Surrogate-model predictions

## monoclinic ZrO2, Y atom occupying a Zr site beside a Be atom occupying a Zr site
surrogate HSE06 results
binding energy, neutral complex from neutral partners: 1.47 eV

## wurtzite GaN, F_N substitutional defect directly beside a single Cl interstitial
ML-predicted HSE06 results
charge-neutral pair binding energy: 2.29 eV

## 4H-SiC, nearest-neighbor pair of substitutional oxygen on the carbon sublattice and calcium on the carbon site
ML-estimated HSE06 results
binding energy of the neutral pair: 3.61 eV

## wurtzite ZnO, iodine at an oxygen site beside a germanium atom occupying a zinc site
ML-estimated HSE06 results
binding energy of the neutral pair: 0.22 eV

## bixbyite In2O3, nearest-neighbor pair of a hydrogen interstitial and substitutional tantalum on the indium sublattice
ML-predicted HSE06 results
binding energy for all-neutral constituents: -0.59 eV

## zircon-type HfSiO4, vacancy of O next to a vacancy of Si
surrogate HSE06 results
defect-pair binding energy for v_O(+2) + v_Si(-2) → v_O–v_Si(0): 4.93 eV

## 2H-WSe2, nearest-neighbor pair of Si on the Se site and Mg on the W site
estimated HSE06 results
energy gain upon Mg_W(0) + Si_Se(0) → Mg_W–Si_Se(0): 1.38 eV

## θ-Al2O3, substitutional Re on the Al site next to F at an interstitial site
ML-HSE06 results
binding energy in the neutral charge state: 3.47 eV

## monoclinic HfO2 (space group P21/c), P_Hf substitutional defect adjacent to C substituting for O
estimated HSE06 results
complex binding energy, C_O(+6) + P_Hf(+1) → C_O–P_Hf(+7): 0.36 eV

## zinc-blende GaAs, nearest-neighbour configuration of the K_Ga substitutional defect and Si substituting for Ga
estimated HSE06 results
binding energy of the complex formed via K_Ga(-2) + Si_Ga(+1) → K_Ga–Si_Ga(-1): 0.76 eV

## wurtzite AlN, C_N substitution paired with Ga at a N site
ML-estimated HSE06 results
stabilization energy of the pair in C_N(-1) + Ga_N(-2) → C_N–Ga_N(-3): -0.66 eV

## quartz (SiO2) (space group P3221), complex of substitutional Al on the Si sublattice and Fe substituting for Si
ML-HSE06 results
fixed-charge binding energy (q = 0): 1 eV